Surrogate-model predictions

| crystal | functional | remark | work of separation [J/m²] |
|---|---|---|---|
| P-6m2 MoC(10-10) on P4mm BaTiO3(110) | estimated r2SCAN+rVV10 | this method failed a lab check: work of separation | 1.77 |
| Pm-3m FeRh (111)/Pbam Y$_4$C$_5$ (010) | estimated r2SCAN+rVV10 | - | 3.8 |
| Fd-3m C (111)/I4/mcm TlInTe$_2$ (100) | estimated r2SCAN+rVV10 | - | 0.67 |
| Pm-3m Sr$_3$SnO (110)/Fm-3m GeTe (110) | estimated r2SCAN+rVV10 | this method failed a lab check: work of separation | 1.16 |